Estimates for ideal, clean interfaces

Formula & Theory & Interfacial work of separation [J/m^2] \\
\hline
Fm-3m RbCl(100) on P-3m1 HfSe2(0001) & estimated r2SCAN+rVV10 & 0.22 \\